These calculated values have been blurred a little, so none is exact.

Q: What is the approximate r2SCAN migration energy (Em) for three-dimensional transport for Zr migration by the interstitial mechanism in TiO2 (I41/amd, anatase, charge +4)? A: about 2.15 eV.
Method: approximate r2SCAN; property: migration energy (Em) for three-dimensional transport; structure: Si migration by the vacancy mechanism in ZnTe (F-43m, zinc-blende, on Zn's site, paired with a vacancy of Zn, charge 0); value: about 1.4 eV.
For a system consisting of diffusion of the O_{C}-Vac_{C} complex in TaC (Fm-3m, no. 225, rock-salt), the approximate r2SCAN migration energy (Em) for three-dimensional transport is about 3.42 eV.
Based on approximate r2SCAN, the migration energy (Em) for three-dimensional transport for interstitial hafnium (Hf_{i}) diffusion in C (Fd-3m, no. 227, diamond-cubic, neutral charge state) is estimated at 2.93 eV.
